compound & functional & electron barrier height [eV] \\
\hline
copper(001) deposited on hafnium silicate (101) & ML-r2SCAN+rVV10 with HSE06 band edges & 3.5 \\
nickel monoaluminide (110) deposited on yttrium orthosilicate (001) & ML-r2SCAN+rVV10 with HSE06 band edges & 3.0 \\
rhodium(001) deposited on strontium hafnate (001) & ML-r2SCAN+rVV10 with HSE06 band edges & 2.4 \\
AgMg(110) deposited on potassium tantalate (110) & ML-r2SCAN+rVV10 with HSE06 band edges & -0.5 \\
potassium(110) deposited on tetragonal zirconia-type hafnium oxide (001) & ML-r2SCAN+rVV10 with HSE06 band edges & 0.8 \\
rhodium(001) deposited on lanthanum scandate (001) & ML-r2SCAN+rVV10 with HSE06 band edges & 2.7 \\
gold(001) deposited on strontium molybdate (112) & ML-r2SCAN+rVV10 with HSE06 band edges & 1.7 \\
rhodium(001) deposited on Ca-terminated calcium titanate (010) & ML-r2SCAN+rVV10 with HSE06 band edges & 1.2 \\
iridium(111) deposited on lithium fluoride (001) & ML-r2SCAN+rVV10 with HSE06 band edges & 6.7 \\
cadmium(0001) deposited on lanthanum oxyorthosilicate (100) & ML-r2SCAN+rVV10 with HSE06 band edges & 2.5 \\
tin(100) deposited on magnesium silicon nitride (100) & ML-r2SCAN+rVV10 with HSE06 band edges & 3.2 \\
Ru(0001) on SnO2(110) (rutile structure) & ML-r2SCAN+rVV10 with HSE06 band edges & 0.0 \\